Ge9H8BaF4O3 (space group P-1) by ML-r2SCAN+rVV10 → electron density of states mass 2.59 m_e
Gd3ThNb6O24 (space group #1) by ML-DFT-HSE06 → magnetic moment 0.149 μB/atom
KFr2BTe3 (space group #11) by ML-r2SCAN + spin-orbit coupling → conduction spin splitting 0.0 meV
Ca2FePt3Ge4 (space group #115) by ML-DFT-r2SCAN → lowest plasma frequency 1.64 eV
Pd4Pt2Ag (space group #166) by ML-DFT-r2SCAN → density 14.3 g/cm³
CuZn(110) on MgTiO3(0001) (ilmenite structure) by ML-r2SCAN+rVV10 (remark: this method failed a lab check) → work of adhesion (at most twice the metal's surface energy) 0.78 J/m²
Ca2CuAl3 (space group #25) by ML-DFT-r2SCAN → rms Fermi velocity 6.97 ×10⁵ m/s
Cs5KNaCaAlF12 (space group #143) by ML-DFT-HSE06 → birefringence 0.000
UPbBr6Cl2 (space group #156) by ML-r2SCAN + spin-orbit coupling → r2SCAN gap with the coupling 0.85 eV
La2Cu3Zn4Ga (space group #115) by ML-DFT-r2SCAN → plasmonic quality −ε1/ε2 at 633 nm 0.61
AgCu3F7 (space group #12), at T = 300 K by ML-r2SCAN+U → lattice thermal diffusivity 0.46 mm²/s
SbGa2AlSe6 (space group #15) by ML-r2SCAN + spin-orbit coupling → conduction spin splitting 0.0 meV
InSbSeS2 (space group #11) by ML-r2SCAN+rVV10 shifted to the HSE06 gap → birefringence at long wavelengths 0.40
Rb3MoO5 (space group #140) by ML-r2SCAN+U → elastic constant (C33) 55 GPa
La(111) in contact with B-terminated aluminium diboride-structured ScB2(11−21) by ML-r2SCAN+rVV10 → spacing 1.75 Å
NiZn(TeO3)2 (space group C2), at 300 K by ML-r2SCAN+U → frequency below which heat is carried (90%) 137 cm-1
Ta2Co2MnSb (space group #122) by ML-r2SCAN shifted to the HSE06 gap → birefringence at 589 nm 0.135
ScAlWO6 (space group P-31c) by ML-DFT-r2SCAN → Debye temperature 611 K
Mg2NbRh4Si3 (space group P-4m2) by ML-DFT-r2SCAN → interband ε2 (5 eV) 8.20
Na6Nd2Pt3Br18 (space group #139) by ML-r2SCAN+rVV10 → formation energy with spin-orbit coupling -1.39 eV/atom
NdCo3P2 (space group Pmmn) by ML-DFT-r2SCAN → states at the Fermi level 0.496 per eV per atom
Zn7As3O12(SO4)(OH)3 (space group #186) by ML-r2SCAN shifted to the HSE06 gap → birefringence at long wavelengths 0.0107
Ba2Rh5Ge4 (space group #69) by ML-DFT-r2SCAN → rms Fermi velocity 4.11 ×10⁵ m/s
Zr5Si12Sn8Ir15 (space group #1) by ML-DFT-r2SCAN → reflectance (450 nm) 46.3 %
MgCo4Sn6 (space group #121) by ML-DFT-r2SCAN → absorption of a small sphere in water (700 to 1350 nm) 4.09 μm²/μm³
C2H9ClFeN3O3Te (space group #2) by ML-r2SCAN + spin-orbit coupling → r2SCAN gap with the coupling 1.64 eV
Ag5Al2 (space group #66) by ML-DFT-r2SCAN → wavelength (dip in reflectance) 521 nm
Ta7H3OBrF2 (space group #2) by ML-r2SCAN+rVV10 → density 11.6 g/cm³
BaAl2Sb2O7 (space group #155) by ML-DFT-r2SCAN → hole mass (in the ab plane) 3.8 m_e
non-crystalline Hf0.46Ti0.29La0.25Ox by ML-r2SCAN+rVV10 (remark: a learned potential made the glass) → mean bond length 2.183 Å
C4H5AgN2 (space group #14) by ML-r2SCAN+rVV10 → highest longitudinal phonon frequency at gamma 3259 cm-1
InGaTeSe (space group #156) by ML-DFT-r2SCAN → density 5.27 g/cm³